Surrogate-model predictions for known or invented materials:

RbKH2Cl4 (space group I422) | ML-DFT (r2SCAN) | static dielectric constant ε_0 6.5
PbCu2O4 (space group Cmmm) | ML-DFT (r2SCAN) | K_0 95 GPa
R-3m TlBiTe2(0001)/Pnma Co2Si(001) junction | ML-r2SCAN+rVV10 (remark: this method failed a lab check) | work of interfacial separation 1.3 J m⁻²
NaBiSe2 (space group R-3m) | ML-r2SCAN+rVV10 | static dielectric constant ε_0 47
magnesium chromium oxide (MgCr2O7) (space group C2/c) | ML-DFT (r2SCAN) | hole mass 10 mₑ
C15 Pt2Sr | ML-DFT (r2SCAN) (remark: without LO-TO splitting) | top zone-centre optical mode 192 cm⁻¹
non-crystalline Ge50As29S21 (at.%) | an ML model of a learned potential | density 4.4 g/cm3
Rh(111)/ilmenite-type MgTiO3(10−14) interface | ML-r2SCAN+rVV10 with HSE06 band edges | φ_Bn 1.5 eV
actinium titanium oxide (Ac2TiO5) (space group Pna2_1) | ML-TASK | estimated E_g 4.5 eV
film of I4/mmm VNi3(001) on Pnnm RuAs2(010) | ML-r2SCAN+rVV10 with HSE06 band edges (remark: this method failed a lab check) | φ_Bn 0.0 eV
In0.6875Ga0.3125As0.625P0.375/In0.625Ga0.375As on InP(001) | ML-HSE06+SOC (remark: this method failed a lab check) | valence band offset of In0.6875Ga0.3125As0.625P0.375 with respect to In0.625Ga0.375As -0.2 eV
a-SiO2/a-HfO2 (oxide layer: 75% Sn + 25% Ho) | ML-DFT (r2SCAN) (remark: a learned potential made the glass; this method failed a lab check; the HfO2 is largely crystalline) | ΔV_T -0.09 V
cadmium titanium oxide (CdTiO3) (space group R3c), (10-14)-oriented surface | ML-DFT (r2SCAN) | E_vac − E_VBM 6.8 eV
MnNd4OSe6 (space group P6_3mc) | ML-hybrid DFT (HSE06) (remark: 4f levels left out) | estimated E_g 2.7 eV
AsCoReO6 (space group P312) | ML-hybrid DFT (HSE06) | estimated E_g 2.0 eV
lanthanum rhodium telluride (La2RhTe) (space group R-3m) | ML-r2SCAN+rVV10 | K_0 65 GPa
Nb(110) on BeO(10−10) (wurtzite structure) | ML-r2SCAN+rVV10 with HSE06 band edges | φ_Bn 4.8 eV
lithium palladium gallium fluoride (LiPdGaF6) (space group P-31c), (2-1-12)-oriented surface | ML-DFT (r2SCAN) | surface energy σ 0.7 J m⁻²
barium calcium molybdenum oxide (Ba2CaMoO6) (space group P2_1/c), (11-2)-oriented surface | ML-r2SCAN+rVV10 | E_vac − E_VBM 5.4 eV
interface between crystalline Ti3MoN4 and amorphous HfSiO4, interfacial oxygen 2 nm⁻² | ML-DFT (r2SCAN) (remark: a learned potential made the glass; this method failed a lab check) | Φ_m,eff 4.8 eV
In3WN5 (space group I4/mcm), (112) surface, from the bulk band edges | ML-hybrid DFT (HSE06) | E_vac − E_VBM 4.9 eV
lanthanum aluminum oxide (La4Al2O9) (space group P2_1/c), La(i), in the growth regime where the defect forms most readily | ML-r2SCAN with HSE06 band edges (remark: further charges may be stable) | formation energy with the Fermi level at midgap -0.9 eV
ZnAgAsS3 (space group Cc), T/K = 300 | ML-DFT (r2SCAN) | isotopically pure κ_ph 0.8 W m-1 K-1
Tl in Au at 600 K | ML-DFT (r2SCAN) | free energy of grain boundary segregation -0.4 eV
Sr2Ga intermetallic (space group Ccce), (001)-oriented surface | ML-DFT (r2SCAN) | surface energy σ 0.5 J m⁻²
TaOs6W3 intermetallic (space group P2_1/m) | ML-DFT (r2SCAN) | estimated E_g 0.0 eV
Bi4Ba3SO10 (space group C2) | ML-DFT (r2SCAN) | m_e* 0.5 mₑ
amorphous Si0.6Al0.4O1.8/InAlAs2 interface | ML-r2SCAN with hybrid band edges (remark: a learned potential made the glass; this method failed a lab check) | conduction band offset of Si0.6Al0.4O1.8 with respect to InAlAs2 3.0 eV
LaInO3/La0.5Bi0.5In0.5Y0.5O3 heterostructure, coherently strained to (001)-oriented BiScO3 | an ML model of a dielectric-dependent hybrid+SOC (remark: this method failed a lab check) | valence band offset of LaInO3 with respect to La0.5Bi0.5In0.5Y0.5O3 -0.6 eV
thallium calcium lithium fluoride (TlCaLiF6) (space group Imma) | ML-r2SCAN+U | m_e* 0.9 mₑ
Li7N2Br (space group Cmmm) | ML-hybrid DFT (HSE06) | estimated E_g 2.6 eV
calcium terbium tin oxide (Ca2Tb2Sn2O) (space group I4/mmm) | ML-DFT (r2SCAN) | K_0 61 GPa